Ba2TaAs4P7O28 (space group I4/mcm) was studied in ML-r2SCAN+U, where its widest phonon gap equals 134 cm-1.